| crystal | space group | theory | lowest plasma frequency [eV] |
|---|---|---|---|
| Ba3Ni2In7 | Cmmm | ML-r2SCAN | 2.2 |